Machine-learning estimates, not calculations

Within ML-estimated hybrid DFT (HSE06), Hf on Al's site next to interstitial Cu in α-Al2O3 (R-3c) (remark: shallow levels aren't counted) is found to have a (-/2-) thermodynamic transition level below the conduction band edge of 0.39 eV.